Surrogate-model predictions.

ML-r²SCAN+rVV10 with HSE06 band edges run on LaCu2 (10-11) on rhombohedral InSe (0001) (remark: this method failed a lab check) finished: φ_Bn = 0.5 eV
ML-r2SCAN meta-GGA run on Ti3Mn3Fe7Sb6 in F-43m, No. 216 finished: estimated bandgap energy = 0.0 eV
ML-r²SCAN+rVV10 run on Pd (111) on top of Sr-terminated orthorhombic perovskite-structured SrHfO3 (010) (remark: this method failed a lab check) finished: W_sep = 1.1 J/m^2
ML-r²SCAN+U run on Ag3Cr(AsS4)2 in P1, No. 1 finished: hole effective mass m_p* = 1.9 m₀